Surrogate-model predictions

We ran surrogate r2SCAN+rVV10 on dysprosium(10-10) on a Zr3GeO8(001) substrate (remark: this method failed a lab check: work of separation) and found that its work of separation W_sep is 3.16 J m⁻². We ran surrogate r2SCAN+rVV10 on cadmium chloride (0001) on an Ag2BaGeS4(100) substrate and found that its work of separation W_sep is 0.22 J m⁻². When nickel monoboride (010) on an arsenic pentoxide (100) substrate is calculated with surrogate r2SCAN+rVV10 (remark: this method failed a lab check: work of separation), the work of separation W_sep is 1.66 J m⁻². We ran surrogate r2SCAN+rVV10 on P63/mmc Mo2GaC(0001) on P63/mmc Be(0001) and found that its work of separation W_sep is 4.93 J m⁻². When P63/mmc Mo2GaC(0001) on P4/nmm CuMnAs(100) is calculated with surrogate r2SCAN+rVV10, the work of separation W_sep is 3.81 J m⁻². We ran surrogate r2SCAN+rVV10 on ditungsten boride (211) on a tin selenide (100) [Pnma] substrate (remark: this method failed a lab check: work of separation) and found that its work of separation W_sep is 2.08 J m⁻². When trititanium aluminide (0001) on a ferric oxide (0001) substrate is calculated with surrogate r2SCAN+rVV10 (remark: this method failed a lab check: work of separation), the work of separation W_sep is 3.23 J m⁻². We ran surrogate r2SCAN+rVV10 on Pnma GeS(100) on P4/mbm RbAlF4(111) and found that its work of separation W_sep is 0.26 J m⁻². When ThNi2(10-11) on a zirconium pentatelluride (010) substrate is calculated with surrogate r2SCAN+rVV10, the work of separation W_sep is 1.43 J m⁻². We ran surrogate r2SCAN+rVV10 on ScPd3(100) on a titanium dioxide (112) [I41/amd] substrate (remark: this method failed a lab check: work of separation) and found that its work of separation W_sep is 1.87 J m⁻². We ran surrogate r2SCAN+rVV10 on K2PtS2(011) on a calcium zirconate (010) substrate and found that its work of separation W_sep is 0.51 J m⁻². We ran surrogate r2SCAN+rVV10 on Mo3Ga(100) on a gallium germanium telluride (0001) substrate (remark: this method failed a lab check: work of separation) and found that its work of separation W_sep is 1.73 J m⁻². When Ti3B4(001) on a hafnium dihydride (101) substrate is calculated with surrogate r2SCAN+rVV10, the work of separation W_sep is 3.02 J m⁻². When platinum digermanide (110) on a molybdenum digermanide (100) substrate is calculated with surrogate r2SCAN+rVV10, the work of separation W_sep is 2.21 J m⁻². When P6/mmm LaZn5(0001) on Imm2 Cu2GeTe3(121) is calculated with surrogate r2SCAN+rVV10, the work of separation W_sep is 1.64 J m⁻². We ran surrogate r2SCAN+rVV10 on palladium(110) on a Ba2ZrO4(001) substrate (remark: this method failed a lab check: work of separation) and found that its work of separation W_sep is 1.21 J m⁻². When Co2MnGa(110) on a barium zincate (01-12) substrate is calculated with surrogate r2SCAN+rVV10 (remark: this method failed a lab check: work of separation), the work of separation W_sep is 1.84 J m⁻². We ran surrogate r2SCAN+rVV10 on neodymium aluminate (10-11) on a lead metaantimonate (11-20) substrate and found that its work of separation W_sep is 1.8 J m⁻². When Zr9S2(001) on an YZn(100) substrate is calculated with surrogate r2SCAN+rVV10, the work of separation W_sep is 3.28 J m⁻². When nickel disilicide (110) on a boron arsenide (110) substrate is calculated with surrogate r2SCAN+rVV10 (remark: this method failed a lab check: work of separation), the work of separation W_sep is 1.88 J m⁻². When YAg(110) on a titanium(10-10) substrate is calculated with surrogate r2SCAN+rVV10, the work of separation W_sep is 2.88 J m⁻². We ran surrogate r2SCAN+rVV10 on Pnma CaSnO3(001) on Fm-3m SrF2(110) and found that its work of separation W_sep is 1.04 J m⁻². We ran surrogate r2SCAN+rVV10 on gold(100) on a XeIF7(001) substrate (remark: this method failed a lab check: work of separation) and found that its work of separation W_sep is 0.22 J m⁻². We ran surrogate r2SCAN+rVV10 on rhombohedral indium monoselenide (0001) on a TlErS2(0001) substrate and found that its work of separation W_sep is 0.2 J m⁻². When cobalt distannide (110) on a calcium telluride (100) substrate is calculated with surrogate r2SCAN+rVV10 (remark: this method failed a lab check: work of separation), the work of separation W_sep is 0.59 J m⁻². When Cd(0001) on AlF3(10−10) (rhombohedral trifluoride structure) is calculated with surrogate r2SCAN+rVV10 (remark: this method failed a lab check: a work of adhesion's change between two substrates), the work of separation W_sep is 0.24 J m⁻². We ran surrogate r2SCAN+rVV10 on boron arsenide (111)A on a chromium triiodide (0001) substrate and found that its work of separation W_sep is 0.41 J m⁻². We ran surrogate r2SCAN+rVV10 on chromium tetraboride (101) on a ceria(110) substrate (remark: this method failed a lab check: work of separation) and found that its work of separation W_sep is 1.61 J m⁻². When CuAu(110) on a LuRh2(111) substrate is calculated with surrogate r2SCAN+rVV10, the work of separation W_sep is 3.42 J m⁻². When Im-3m Ta(110) on Pnma PbCl2(001) is calculated with surrogate r2SCAN+rVV10 (remark: this method failed a lab check: work of separation), the work of separation W_sep is 1.63 J m⁻². We ran surrogate r2SCAN+rVV10 on palladium disulfide (001) on a tin monoxide (001) substrate and found that its work of separation W_sep is 0.41 J m⁻². When holmium monosulfide (100) on a bismuth oxide (10-1) substrate is calculated with surrogate r2SCAN+rVV10 (remark: this method failed a lab check: work of separation), the work of separation W_sep is 1.31 J m⁻².